Wherever a method is named below, the value is a machine-learned estimate of what it would give, not a calculation or measurement. Some random noise has been added.

As for interstitial Ag next to interstitial H in hexagonal La2O3 (P-3m1), the E_bind (positive if bound) for neutral pair from neutral constituents with ML-estimated HSE06 comes out at 0.9 eV.
Evaluating the binding energy Eb for neutral defects (isolated defects minus complex) for a vacancy–Br defect pair (V_Ga–Br_P) in GaP with ML-estimated HSE06 gives 3.8 eV.
In this work, the pair stabilization energy (energy saved by combining two neutral defects into a neutral complex) for the first-neighbour pair formed by selenium substituting for S and scandium on the Mo sublattice in single-layer MoS₂ at the ML-estimated HSE06 level is about 0.1 eV.
The ML-estimated HSE06 binding energy (positive if they attract) (between neutral defects) for a vacancy of Zr next to interstitial H in HfZrO4 (Pc, an ordered alloy) is 5.16 eV.
As for a vacancy of As next to interstitial Pt in CuAu-I ordered InGaAs2 (P-4m2, an ordered alloy), the binding energy E_b (neutral defects, isolated defects minus complex) with ML-estimated HSE06 comes out at 2.6 eV.
Density functional theory with ML-estimated HSE06 puts the pairing energy (neutral defects, > 0 is attractive) for the indium-carbon pair (In_Hf–Cᵢ) in m-hafnium dioxide at about 1.89 eV.
